ML-r²SCAN+rVV10 with HSE06 band edges predicts that a TiN (100) [Fm-3m] contact on WO3 (001) [P4/nmm] (remark: this method failed a lab check) has an n-type SBH of -0.75 eV. ML-LDA gives the (012) facet of Ni2RuIr2 [Immm, orthorhombic] an E_surf of 2.84 J m⁻². ML-r2SCAN predicts that amorphous Sb38Al36Mg26 oxide (remark: a learned potential made the glass) has a predicted bandgap with tail states of 3.05 eV. ML-r²SCAN+rVV10 gives amorphous aluminum silicon phosphorus oxide (Al0.54Si0.28P0.18O1.82) (remark: a learned potential made the glass) a Young's modulus (Y) of 87 GPa.